Learned estimates of DFT results for possibly hypothetical materials:

Q: What does ML-r2SCAN+U give for ordered Ba$_{0.4}$Sr$_{0.6}$MnNiF$_{7}$ [P2$_{1}$]?
A: The hole effective mass m$_{h}$* is 26.4 m_0.